* Cs2CeHg2S5 (P2/c): ML-r²SCAN+rVV10 electron effective mass 34 m_e
* Cu2Mn3Ti(PO4)6 (P1, No. 1): ML-r²SCAN+U electron effective mass 4.9 m_e
* Cs2AgAl3F12 (R-3m, No. 166): ML-DFT (r2SCAN) electron effective mass 0.59 m_e
* C2H9BKO (P-1, No. 2): ML-r²SCAN+rVV10 electron effective mass 0.95 m_e
* ZnGa2SnP4 (I-42m, No. 121): ML-DFT (r2SCAN) electron effective mass 0.30 m_e
* RbBi3S5 (Pnma, No. 62): ML-r²SCAN+rVV10 electron effective mass 0.46 m_e
* Y2V2Fe3ClO11 (C2/c): ML-r²SCAN+U electron effective mass 6.6 m_e
* C5H6AgN3O2 (P42nm, No. 102): ML-r²SCAN+rVV10 electron effective mass 3.6 m_e
* Mg26Be13PbO40 (Immm, No. 71): ML-DFT (r2SCAN) electron effective mass 1.03 m_e
* Ti2Mn3Cr4O15 (Cc, No. 9): ML-r²SCAN+U electron effective mass 5.6 m_e
* K2Sc2NpSe6 (C2/m, No. 12): ML-r²SCAN+rVV10 electron effective mass 5.3 m_e
* AmPO4 (I41/a): ML-DFT (r2SCAN) electron effective mass 22.9 m_e